Machine-learning estimates, not calculations

According to ML-HSE06, the C_O-V_Zr pair in monoclinic ZrO2 (remark: shallow levels aren't counted) has a thermodynamic +4/+2 level above the valence band of 2.08 eV.
According to ML-HSE06, substitutional Zn on the Si site as a nearest neighbour of the Li-on-Si substitution in α-quartz SiO2 (space group P3221) (remark: shallow levels aren't counted) has a position of the -2/-3 level above the VBM of 4.6 eV.
According to ML-estimated HSE06, the interstitial Ni atom [+2] in 4H-SiC has an energy barrier for diffusion (excluding formation) of 2.33 eV.
According to ML-HSE06, the +4 state of interstitial Se atoms in GeO2 (space group P3121) (α-quartz) has a migration barrier of 1.31 eV.
According to surrogate HSE06, the nearest-neighbour pair of the C-on-La substitution and an interstitial N atom in hexagonal La2O3 (space group P-3m1) (remark: shallow levels aren't counted) has a transition level for +6/+4 relative to the VBM of 0.68 eV.
According to ML-predicted r2SCAN, interstitial cadmium diffusion in SnO2 (space group P42/mnm) (rutile, charge +2) has a migration energy of 0.19 eV.
According to estimated HSE06, Al occupying one Si site directly beside Li at a site normally held by Si in β-Si3N4 (space group P63/m) has a fixed-charge binding energy for Al_Si(-1) + Li_Si(-2) → Al_Si–Li_Si(-3) of -0.86 eV.
At the ML-HSE06 level, W substituting for Hf and the Ca_Hf substitutional defect side by side in HfO2 (space group Pca21) (remark: shallow levels aren't counted) shows a distance of the -1/-2 level below the conduction band of 2.19 eV.